Machine-learning estimates, not calculations

| Crystal | Space group | System | Theory | Result |
|---|---|---|---|---|
| crystalline InGaZnO4, with Ga and Zn ordered in rows | - | Fe atom at an interstitial site carrying total charge +4 | ML-estimated r2SCAN | long-range migration barrier 1.43 eV |
| bixbyite Y2O3 | - | Sr(Y) diffusing via V(Y) in charge state -4 | ML-predicted r2SCAN | migration barrier 2.59 eV |
| HfO2 | Pca21 | vacancy-mediated Y diffusion, polar orthorhombic, on Hf's site, paired with a vacancy of Hf, charge -5 | ML-r2SCAN | energy barrier for diffusion (excluding formation) 2.77 eV |
| Sc2O3 | Ia-3 | mobile interstitial Ta in the +3 charge state, bixbyite | ML-predicted r2SCAN | long-range migration barrier 2.34 eV |
| GeO2 | P42/mnm | Be_Ge–V_Ge complex in charge state -6, rutile | estimated r2SCAN | migration barrier 2.21 eV |
| β-Ga2O3 | - | diffusing As interstitials [-1] | surrogate r2SCAN | migration energy 0.64 eV |
| orthorhombic NiSi | - | Ga on the Si site paired with a Si vacancy | ML-estimated r2SCAN | migration barrier 1.68 eV |
| SiC | P63mc | Ni on Si moving with a neighbouring V_Si with charge -1, 4H | surrogate r2SCAN | migration barrier 3.41 eV |
| Cu2O | Pn-3m | migration of interstitial aluminum, cuprite, charge +3 | ML-estimated r2SCAN | long-range migration barrier 0.76 eV |
| Y3Al5O12 | - | Sn(i)^+2, garnet | surrogate r2SCAN | diffusion barrier 1.14 eV |
| TiO2 | I41/amd | mobile interstitial Mo, q = +3, anatase | ML-HSE06 | activation energy for migration 1.53 eV |
| InGaAs2 | P-4m2 | migration of interstitial chromium, ordered zinc-blende, charge +2 | surrogate r2SCAN | diffusion barrier 0.61 eV |
| ZrO2 | P42/nmc | -6 state of Zr-site Ba with an adjacent Zr vacancy, tetragonal | ML-r2SCAN | long-range migration barrier 3.17 eV |
| ZnSe | - | interstitial C atoms in charge state -2, zinc-blende | surrogate r2SCAN | activation energy for migration 1 eV |
| rhombohedral LiTaO3 | - | interstitially diffusing Co, q = +1 | ML-HSE06 | migration barrier 1.44 eV |
| GaAs | - | +2 state of Ta_i, zinc-blende | ML-predicted r2SCAN | activation energy for migration 1.89 eV |
| α-Al2O3 | - | Re(Al) diffusing via V(Al) carrying total charge -2 | ML-estimated r2SCAN | migration energy 2.91 eV |
| ZrSiO4 | - | N(O) diffusing via V(O) carrying total charge +3, zircon-type | estimated r2SCAN | migration barrier 2.05 eV |
| silicon | - | 0 state of Ga_i | estimated r2SCAN | energy barrier for diffusion (excluding formation) 1.07 eV |
| hafnon, HfSiO4 | - | P on the O site paired with a O vacancy, q = +1 | ML-HSE06 | energy barrier for diffusion (excluding formation) 2.47 eV |
| wurtzite BeO | - | Sc_Be–V_Be complex with charge -1 | estimated HSE06 | rate-limiting migration barrier 2.26 eV |
| AlN | P63mc | P interstitial in the +1 charge state, wurtzite | surrogate r2SCAN | activation energy for migration 1.34 eV |
| Ge | - | Mn_Ge with a neighbouring V_Ge [0], diamond-cubic | ML-predicted r2SCAN | hopping barrier for long-range diffusion 0.94 eV |
| CdTe | F-43m | Sr migration by the vacancy mechanism, zinc-blende, on Cd's site, paired with a vacancy of Cd, charge -2 | ML-r2SCAN | migration energy 1.42 eV |